Y3Mg2Tl3CdTe9 [No. 63]
functional: ML-HSE06 hybrid DFT
estimated band-gap energy: 1.49 eV

Co3NiP2 [Pmc21]
functional: ML-HSE06 hybrid DFT
estimated band-gap energy: 0.00 eV

RuIn32Sb7Ge24 [No. 3]
functional: ML-HSE06 hybrid DFT
estimated band-gap energy: 0.00 eV

BeCo2SnAs3P3 [P-1]
functional: ML-HSEsol
estimated band-gap energy: 0.46 eV

As2OF8 [No. 13]
functional: ML-DD-RSH-CAM with spin-orbit coupling
estimated band-gap energy: 9.98 eV

Cu2InAlS4 [No. 121]
functional: ML-HSE06 hybrid DFT
estimated band-gap energy: 1.75 eV

K2TlScCl6 [R3]
functional: ML-HSE06 hybrid DFT
estimated band-gap energy: 4.68 eV

Li14Zn7NF31 [P-1]
functional: ML-HSE06 hybrid DFT
estimated band-gap energy: 3.44 eV

YMn11Si11O33(BO3) [No. 1]
functional: ML-HSE06 hybrid DFT
estimated band-gap energy: 3.66 eV

KGeI3 [Pm-3m]
functional: ML-HSE06 hybrid DFT
estimated band-gap energy: 0.67 eV

RbSbSe [No. 55]
functional: ML-HSE06 with spin-orbit coupling
estimated band-gap energy: 1.41 eV

Pb3Al2Cl8 [No. 12]
functional: ML-HSE06 hybrid DFT
estimated band-gap energy: 2.59 eV